Predictions of a model fitted to DFT for materials that may not exist (not simulated directly)

## monoclinic RhTl4Th2SeBr13 [#14]
ML-r2SCAN+rVV10 results
electron effective mass: 4.2 m0

## orthorhombic C10B10Br2CdN2S2 [#43]
ML-r2SCAN+rVV10 results
electron effective mass: 0.91 m0

## orthorhombic InZnGeN3 [#20]
ML-r2SCAN+rVV10 results
electron effective mass: 0.142 m0

## CsGeNbS5 [Ibam]
ML-r2SCAN+rVV10 results
electron effective mass: 1.10 m0

## monoclinic Re2MgAsO8 [#13]
ML-r2SCAN+U results
electron effective mass: 3.7 m0

## orthorhombic C14H14CdN4O4 [#45]
ML-r2SCAN+rVV10 results
electron effective mass: 7.0 m0

## monoclinic BaCo3Si4O12 [#12]
ML-r2SCAN+U results
electron effective mass: 29 m0

## monoclinic CrBiF5 [#15]
ML-r2SCAN+U results
electron effective mass: 1.47 m0

## Na3Mg2SbO6 [C2/m]
ML-r2SCAN results
electron effective mass: 0.42 m0

## rhombohedral Sn3MgCu2S8 [#166]
ML-r2SCAN+rVV10 results
electron effective mass: 0.33 m0

## Li4IBrO2 [Pmn21]
ML-r2SCAN+rVV10 results
electron effective mass: 0.66 m0

## monoclinic BeAgPS4 [#7]
ML-r2SCAN results
electron effective mass: 1.21 m0